Surrogate-model predictions for known or invented materials (not calculations):

intermetallic Y5ScRh6 (Cmmm)
functional: ML-r²SCAN
E_f: -0.88 eV atom⁻¹

RaC4H2O4·2H2O (Cc)
functional: ML-r2SCAN+rVV10
E_f: -1.16 eV atom⁻¹

NdPaO4 (R-3m), (10-17) surface
functional: ML-r²SCAN
remark: 4f levels left out
ionisation energy: 6.26 eV

Tb3CuSnS7 (terbium copper tin sulfide) (P6_3), Gd_Tb defect
functional: ML-r2SCAN with HSE06 band edges
remark: further charges may be stable; 4f levels left out
(+/0) charge transition level above the VBM: 0.08 eV

La2Ni4Sn3Ge (lanthanum nickel tin germanide) (P-4m2)
functional: ML-r²SCAN
intraband plasma frequency: 4.21 eV

PtGe contact on GaN (0001)
functional: ML-r²SCAN
interfacial energy: 1.34 J/m2

Ga16Te3Au (P4_2/nmc)
functional: ML-r²SCAN
elastic shear modulus: 15.8 GPa

BeIn–a-ZrO2 interface, interfacial oxygen 2 nm⁻²
functional: ML-r²SCAN
remark: a learned potential made the glass; this method failed a lab check
WF_eff: 3.71 eV

amorphous (B2O3)0.371(SiO2)0.571(K2O)0.057
functional: ML-r²SCAN
remark: a learned potential made the glass
static relative permittivity: 4.17

NaLiCdO2 (P3m1), (01-11) surface, from the bulk band edges
functional: ML-HSE
ionisation energy: 4.75 eV

VPd3 on InAs(001)
functional: ML-r²SCAN
interfacial energy: 0.30 J/m2

amorphous Ca0.52Ti0.48O0.901N0.386
functional: ML-r²SCAN
remark: a learned potential made the glass
static relative permittivity: 18.7

KPd15P2S2 (C2)
functional: ML-r²SCAN
K0: 117 GPa

In0.9375Ga0.0625As/CdS0.4375Se0.5625 on GaSb(001)
functional: ML-HSE06+SOC
remark: this method failed a lab check
CBO (CdS0.4375Se0.5625 relative to In0.9375Ga0.0625As): 0.37 eV

Sc3MgC (scandium magnesium carbide) (C2/m)
functional: ML-HSE
estimated energy band gap: 0.00 eV

intermetallic CuAgRh4 (Cmmm)
functional: ML-r²SCAN
intraband plasma frequency: 5.25 eV